Machine-learning estimates, not calculations

Q: What does estimated r²SCAN+rVV10 give for the Lu(0001)/Mo3Te4(10-11) interface?
A: The ideal work of separation is 2.38 J/m^2.